Estimated by a model fitted to DFT

{"compound": "Rh(111) in contact with rock salt-structured SrO(110)", "method": "surrogate r²SCAN+rVV10", "remark": "this method failed a lab check: a work of adhesion's change between two substrates", "work of separation [J/m²]": 1.55}
{"compound": "cubic SnTe(111) with a rhombohedral Sr3P2O8(0001) overlayer", "method": "surrogate r²SCAN+rVV10", "work of separation [J/m²]": 0.27}
{"compound": "hexagonal YSi2(11-20) with a monoclinic MoTe2(001) overlayer", "method": "surrogate r²SCAN+rVV10", "work of separation [J/m²]": 0.51}
{"compound": "γ-Ni(110) with an orthorhombic SrSn(111) overlayer", "method": "surrogate r²SCAN+rVV10", "work of separation [J/m²]": 2.51}
{"compound": "trigonal SrMg2Sb2(0001) with a monoclinic Co2Al9(101) overlayer", "method": "surrogate r²SCAN+rVV10", "remark": "this method failed a lab check: work of separation", "work of separation [J/m²]": 1.38}
{"compound": "δ-TaNi3(010) with a trigonal TiSe2(0001) overlayer", "method": "surrogate r²SCAN+rVV10", "work of separation [J/m²]": 2.12}
{"compound": "cubic AgBr(110) with an α-Ti3AlC2(0001) overlayer", "method": "surrogate r²SCAN+rVV10", "remark": "this method failed a lab check: work of separation", "work of separation [J/m²]": 2.54}
{"compound": "monoclinic Ta2O5(110) with a cubic ZnAl2O4(111) overlayer", "method": "surrogate r²SCAN+rVV10", "work of separation [J/m²]": 2.02}
{"compound": "I4/mmm Pt2Si(112) on Cmcm BaPdS2(110)", "method": "surrogate r²SCAN+rVV10", "remark": "this method failed a lab check: work of separation", "work of separation [J/m²]": 1.09}
{"compound": "P42/mnm Ti2N(110) on P42/nmc ZrO2(101)", "method": "surrogate r²SCAN+rVV10", "remark": "this method failed a lab check: work of separation", "work of separation [J/m²]": 2.41}
{"compound": "SnSe(100) [Pnma] with a rhombohedral RbHoS2(0001) overlayer", "method": "surrogate r²SCAN+rVV10", "work of separation [J/m²]": 0.21}
{"compound": "hexagonal CdS(11-20) with a tetragonal Ba4Sb2O(101) overlayer", "method": "surrogate r²SCAN+rVV10", "work of separation [J/m²]": 0.84}